# ML estimates for possibly hypothetical materials

With ML-HSE06, we obtain for Fe2SnGe (P-3m1) an estimated band gap of 0.0 eV.

Calculations on Li3Nb4Ga6FePd2 (P4/mmm) with ML-r2SCAN yield a bulk elastic modulus of 124 GPa.

Calculations on Rb3SrNbAsO6 (Pmm2) with ML-HSE06 yield an estimated band gap of 1.3 eV.

Calculations on amorphous Zr30.8Sc3O66.2 with ML-r2SCAN+rVV10 (remark: a learned potential made the glass) yield a mass density (ρ) of 5.4 g cm⁻³.

With ML-r2SCAN with hybrid band edges, we obtain for GaAs covered by a-ZrTiO4 (remark: a learned potential made the glass; this method failed a lab check) an electron injection barrier of 0.9 eV.

Calculations on TiFeZn6 (P4/mmm) with ML-r2SCAN yield a G of 52 GPa.

With ML-r2SCAN with HSE06's shift, we obtain for amorphous Hf32K27Al25Si16 oxynitride with 28% N (remark: a learned potential made the glass; this method failed a lab check) an estimated optical band gap E_g from the Tauc plot of 4.1 eV.

With ML-r2SCAN+rVV10 with HSE06 band edges, we obtain for Im-3m W(110) on F-43m CdSe(110) (remark: this method failed a lab check) a Schottky barrier to the conduction band of -0.5 eV.

With ML-r2SCAN+D3, we obtain for amorphous germanium-silicon-selenium (13 at.% Ge, 11 at.% Si and 76 at.% Se) (remark: a learned potential made the glass) an estimated E_g (without band tails) of 1.8 eV.

With ML-HSE06, we obtain for Cs4BiSbO5 (P-1) an estimated band gap of 3.4 eV.

With ML-r2SCAN, we obtain for the (100) surface of Gd3Ti2Cu18SnPt (Amm2) a work function of 3.9 eV.

Calculations on Fe8MoGa2Sn(110) surface (Cccm) with ML-r2SCAN yield a surface energy per unit area of 1.7 J/m2.

Calculations on ScCaN (P3m1) with ML-vdW-DF-cx yield an estimated band gap of 0.0 eV.

Calculations on sodium gallium hydride (I4_1/a) with ML-r2SCAN+rVV10 yield an enthalpy of formation of -0.2 eV/atom.

With ML-r2SCAN+rVV10, we obtain for C17H13ClS4 (P2_1) an effective mass of electrons of 6 m₀.

Calculations on CdBe25Te26 (P3) with ML-r2SCAN yield a r2SCAN electronic dielectric constant of 6.9.